These calculated values have been blurred a little, so none is exact

Formula  Space group  Case  Method  Remark  Result
wurtzite GaN  P63mc  complex of one Al atom in place of a host Ga atom and Al substituting for Ga at nearest-neighbour separation  approximate HSE06  -  binding energy (attraction positive) for Al_Ga(0) + Al_Ga(0) → Al_Ga–Al_Ga(0) -0.06 eV
4H-SiC  -  Sc-for-Si substitution paired with a vanadium-for-Si substitution  approximate DFT-HSE06  -  Eb for neutral defects (positive means attraction) 1.32 eV
β-Ga2O3  -  nearest-neighbour configuration of Cl substituting for O and a single Be atom replacing Ga  approximate HSE06  -  binding energy with pair and constituents neutral 4.34 eV
monoclinic HfO2  -  substitutional Al on the Hf site next to the Zr-on-Hf substitution  approximate HSE06  -  binding energy in the neutral charge state 0.05 eV
InGaZnO4  P2/m  N_O-V_Ga pair, an ordered alloy  approximate HSE06  the host may rearrange around N_O–v_Ga(+1); the host may rearrange around v_Ga(0); v_Ga can rearrange into a lower defect  energy released by the reaction N_O(+1) + v_Ga(0) → N_O–v_Ga(+1) 5.39 eV
β-Si3N4  -  1NN complex of a single O interstitial with the H_i defect  approximate HSE06  the host may rearrange around O_i(-2)  binding energy (positive if they attract) (H_i(-1) + O_i(-2) → H_i–O_i(-3)) -0.67 eV
bixbyite In2O3  -  complex of a Hf atom occupying an In site and a vacancy on the O site  approximate HSE06  -  fixed-charge binding energy for Hf_In(+1) + v_O(+2) → Hf_In–v_O(+3) -0.89 eV
low quartz (SiO2)  -  missing O atom beside a C atom occupying an O site  approximate HSE06  C_O–v_O(-1) has rearranged away from the named sites  binding energy of the complex formed via C_O(-1) + v_O(0) → C_O–v_O(-1) 1.61 eV